crystal  theory  electron barrier [eV]
BP(110) with a Sn(100) overlayer  ML-r2SCAN+rVV10 with HSE06 band edges  1.33